Estimated by a model fitted to DFT

Task: estimate the ML-predicted r2SCAN+rVV10 result for P6422 TaSi2(10-10) on Pm-3m SmRh(100).
Answer: work of separation 4.46 J/m²